Estimated by a model fitted to DFT

{"compound": "Im-3m Fe(110) on Cmc21 BaZnF4(010)", "method": "ML-predicted r²SCAN+rVV10", "remark": "this method failed a lab check: work of separation", "ideal work of separation (W_sep) [J m-2]": 0.64}
{"compound": "Ti2InN (0001)/YCu5 (10-10) interface", "method": "ML-predicted r²SCAN+rVV10", "ideal work of separation (W_sep) [J m-2]": 3.6}
{"compound": "TiAl (101) in contact with TiSi2 (001) (C49 type)", "method": "ML-predicted r²SCAN+rVV10", "remark": "this method has passed no lab check, and failed one on pairs that react", "separation work [J m-2]": 3.3}
{"compound": "MgAu (110)/MgAl2O4 (110) interface", "method": "ML-predicted r²SCAN+rVV10", "remark": "this method failed a lab check: work of separation", "ideal work of separation (W_sep) [J m-2]": 1.35}
{"compound": "RuAl(110) on VSi2(11−21) (C40 structure)", "method": "ML-predicted r²SCAN+rVV10", "remark": "this method has passed no lab check, and failed one on pairs that react", "separation work [J m-2]": 4}
{"compound": "YCuS2 (001)/Dy2O2Te (101) interface", "method": "ML-predicted r²SCAN+rVV10", "ideal work of separation (W_sep) [J m-2]": 0.82}
{"compound": "BaCu2O2 (001)/Zn3P2 (001) interface", "method": "ML-predicted r²SCAN+rVV10", "ideal work of separation (W_sep) [J m-2]": 1.28}
{"compound": "Os(0001) on HfC(001) (rock salt structure)", "method": "ML-predicted r²SCAN+rVV10", "remark": "this method has passed no lab check, and failed one on pairs that react", "separation work [J m-2]": 3.42}